Estimated by a model fitted to DFT

We ran estimated r2SCAN+rVV10 on hexagonal Nd(0001) grown on cubic KCl(100) (remark: this method failed a lab check: work of separation) and found that its work of separation is 0.23 J/m².